Q: What does ML-r2SCAN+rVV10 give for the (310) surface of PaCl4F in I4/m?
A: The ionization energy is 8.3 eV.

Task: estimate the ML-r2SCAN result for Ti3NbB3 in Cmcm.
Answer: intrinsic resistivity at 300 K 35 micro-ohm cm

Task: estimate the ML-r2SCAN with HSE06 band edges result for the CuAl₂/Ga₂AsP (110) metal-semiconductor junction (remark: this method failed a lab check).
Answer: electron injection barrier 1.1 eV

Q: What does ML-r2SCAN+rVV10 give for rhombohedral Ag₃Au₅S₄ in R3̄m?
A: The shear modulus of elasticity is 9 GPa.

Task: estimate the ML model of the study of adsorption in HSE06+D4 (starting from r2SCAN's structures) result for the (015) surface of Y3Ir2Ga9 in Immm.
Answer: energy change on hydrogen adsorption using the HSE06 hybrid functional with Grimme's D4 dispersion -0.7 eV

Task: estimate the ML-r2SCAN result for orthorhombic Ta₇Mn₃Co₃Os₄Pt₂₇ in Amm2.
Answer: bulk modulus 262 GPa

Q: What does ML-r2SCAN give for trigonal Ti₄Bi₂Mo₂Pt₄Au in P3m1?
A: The intraband plasma frequency is 2.1 eV.

Task: estimate the ML-r2SCAN with HSE06 band edges result for N on the O site (N_O) in monoclinic Lu(SeO₃)F in P2₁/m (remark: further charges may be stable).
Answer: (-1/0) CTL above the VBM 2.4 eV

Task: estimate the ML-r2SCAN with HSE06 band edges result for the TaC/diamond (100) metal-semiconductor junction (remark: this method failed a lab check).
Answer: electron injection barrier 4.3 eV

Task: estimate the ML-r2SCAN with HSE06 band edges result for MoSi2 on AlN(0001) (remark: this method failed a lab check).
Answer: electron injection barrier 2.8 eV

Q: What does ML-r2SCAN give for a neutral O vacancy in CuPdPt2O6 in Cmmm (O-rich)?
A: The formation energy is 2.5 eV.

Q: What does ML-r2SCAN give for orthorhombic Ba₆Gd₂Si₁₃Tc₃ in Pnna?
A: The estimated VBM–CBM gap is 0.0 eV.

Task: estimate the ML-r2SCAN+rVV10 result for monoclinic CoTaS₄ in Cm.
Answer: shear modulus of elasticity 29 GPa

Q: What does ML-r2SCAN+rVV10 give for CsCeSe2 in Cmce (temperature: 300)?
A: The mean κ_lat at 300 K with no phonon–isotope scattering (r2SCAN phonon BTE) is 1.6 W/(m·K).

Q: What does ML-r2SCAN+U give for monoclinic Mn₂SnF₆ in C2/m?
A: The formation energy from the elements is -2.7 eV atom⁻¹.

Task: estimate the ML-r2SCAN+rVV10 with HSE06 band edges result for cubic SrZrO₃ (100) covered by Bi₂O₂Te (112), lattice match 4.
Answer: VBO (film relative to the substrate) 2.2 eV